Estimates, from a fitted model

Table. ML-estimated elastic constant C12 [GPa].
TbSb3 | 43
Fe0.26Mn0.74 | 76
EuSb2Ru2 | 62
Sn0.9Ho0.1O1.909 | 130
Zn0.74Fe0.18Mg0.08Al1.9As0.1O4 | 160
FeSb | 56
InSbO4 | 110
F5Sb | 6.3
AuC2 | 47
K3C2I3Cl8 | 6.8
Zr0.92Hf0.08C0.94 | 100
Fe3Ge2Se5 | 30
K2HF3 | 22
Tc3Bi4.27Te2.73 | 31
Al0.8Co6.32W0.528Be0.352 | 150
Co3Ge | 140
TbVSe0.2O3.8 | 90
Cd2TiSi2 | 64
Ce0.75Nd0.25B6 (Pm-3m, #221) | 20
H0.93Te0.07 | 2.1
Cs0.98K0.02F (Fm-3m, #225) | 13
PbMg0.18Nb0.82O3 | 71
P3Pt (Pm-3n, #223) | 79
LaO | 61
CuKBCl6 | 11
Mn0.98Mg0.01Ca0.01Te0.05C0.95O3 | 100
Rh3Ge (P63/mmc, #194) | 190
Cr3Nd2Sb8 | 44
KGdO2 | 55
Zn3In2Si3O12 | 110
HfSi3 | 78
PbCoNi | 90